Machine-learning estimates, not calculations

Compound; Case; Functional; E_B (neutral) [eV]
θ-Al2O3; single Na interstitial with a single Mg atom replacing Al as its nearest neighbour; estimated HSE06; 6.73